Machine-learning estimates, not calculations

alpha-quartz SiO2 (P3221), Ca on Si's site next to Mg on Si's site by surrogate HSE06 (remark: shallow levels aren't counted) -> trap level E<sub>t</sub> − E<sub>v</sub> (2-/4-) 5.03 eV
θ-Al2O3 (C2/m), Se on O's site next to interstitial C by ML-predicted HSE06 (remark: shallow levels aren't counted) -> trap level E<sub>t</sub> − E<sub>v</sub> (0/-) 4.85 eV
HZO (Pc), complex formed by Hf-site Ta and Mn in an interstitial position, ordered alloy by ML-HSE06 (remark: shallow levels aren't counted) -> trap level E<sub>t</sub> − E<sub>v</sub> (0/-) 4.74 eV
anatase TiO2 (I41/amd), Ca on Ti's site next to S on O's site by ML-predicted HSE06 (remark: shallow levels aren't counted) -> trap level E<sub>t</sub> − E<sub>v</sub> (0/2-) 2.49 eV
rhombohedral lanthanum aluminate (R-3c), complex formed by La-site Y and the La vacancy by estimated HSE06 (remark: shallow levels aren't counted) -> trap level E<sub>t</sub> − E<sub>v</sub> (0/-) 0.47 eV
c-boron nitride, complex formed by B-site Cd and Cr in an interstitial position by ML-HSE06 (remark: shallow levels aren't counted) -> trap level E<sub>t</sub> − E<sub>v</sub> (+/0) 3.32 eV
hafnon (hafnium silicate), complex formed by Si-site As and C in an interstitial position by surrogate HSE06 (remark: shallow levels aren't counted) -> trap level E<sub>t</sub> − E<sub>v</sub> (5+/3+) 1.77 eV
monoclinic hafnium oxide, complex formed by antisite O on the Hf sublattice and Li in an interstitial position by ML-estimated HSE06 (remark: shallow levels aren't counted) -> trap level E<sub>t</sub> − E<sub>v</sub> (+/0) 2.74 eV
cubic BAs (F-43m), interstitial B next to interstitial F by ML-estimated HSE06 (remark: shallow levels aren't counted) -> trap level E<sub>t</sub> − E<sub>v</sub> (2+/0) 0.04 eV
IGZO (P2/m), complex formed by Zn-site Lu and Zn-site W, ordered alloy by estimated HSE06 (remark: shallow levels aren't counted) -> trap level E<sub>t</sub> − E<sub>v</sub> (5+/4+) 1.3 eV
aluminum nitride, complex formed by N-site As and Al-site Ti by ML-predicted HSE06 (remark: shallow levels aren't counted) -> trap level E<sub>t</sub> − E<sub>v</sub> (4+/3+) 0.03 eV
Si2N2O (Cmc21), I on N's site next to interstitial Li by ML-estimated HSE06 (remark: shallow levels aren't counted) -> trap level E<sub>t</sub> − E<sub>v</sub> (+/-) 4.92 eV
cubic yttrium oxide (Ia-3), complex formed by Y-site As and an O interstitial by ML-predicted HSE06 (remark: shallow levels aren't counted) -> trap level E<sub>t</sub> − E<sub>v</sub> (3+/2+) 0.4 eV
gallium nitride, complex formed by Ga-site Sn and Li in an interstitial position by ML-estimated HSE06 (remark: shallow levels aren't counted) -> trap level E<sub>t</sub> − E<sub>v</sub> (2+/0) 3.04 eV
cubic indium oxide, complex formed by O-site F and Ni in an interstitial position by estimated HSE06 (remark: shallow levels aren't counted) -> trap level E<sub>t</sub> − E<sub>v</sub> (2+/+) 1.93 eV
4H-SiC (P63mc), interstitial Fe next to interstitial Li by surrogate HSE06 (remark: shallow levels aren't counted) -> trap level E<sub>t</sub> − E<sub>v</sub> (+/-) 2.95 eV
β-silicon nitride, complex formed by Si-site Ti and Si-site Zn by surrogate HSE06 (remark: shallow levels aren't counted) -> trap level E<sub>t</sub> − E<sub>v</sub> (0/-) 0.8 eV
silicon, complex formed by Ag at a substitutional site and N at a substitutional site by estimated HSE06 (remark: shallow levels aren't counted) -> trap level E<sub>t</sub> − E<sub>v</sub> (0/-) 0.68 eV
hexagonal lanthanum oxide (P-3m1), complex formed by La-site C and O-site C by surrogate HSE06 (remark: shallow levels aren't counted) -> trap level E<sub>t</sub> − E<sub>v</sub> (+/-) 3.3 eV
beta-gallium oxide (C2/m), complex formed by Ga-site Hf and Ga-site P by estimated HSE06 (remark: shallow levels aren't counted) -> trap level E<sub>t</sub> − E<sub>v</sub> (3+/+) 3.24 eV
zinc-blende InP (F-43m), Be on In's site next to interstitial Fe by ML-HSE06 (remark: shallow levels aren't counted) -> trap level E<sub>t</sub> − E<sub>v</sub> (+/0) 0.66 eV
2H-tungsten disulfide (P6<sub>3</sub>/mmc), complex formed by Cu in an interstitial position and H in an interstitial position by surrogate HSE06 (remark: shallow levels aren't counted) -> trap level E<sub>t</sub> − E<sub>v</sub> (2+/0) 0.26 eV
monoclinic zirconia (P2<sub>1</sub>/c), complex formed by O-site As and Zr-site Hf by ML-predicted HSE06 (remark: shallow levels aren't counted) -> trap level E<sub>t</sub> − E<sub>v</sub> (5+/3+) 1.85 eV
zinc blende SiGe, complex formed by the Si vacancy and N in an interstitial position, ordered alloy by ML-HSE06 (remark: shallow levels aren't counted) -> trap level E<sub>t</sub> − E<sub>v</sub> (-/2-) 0.98 eV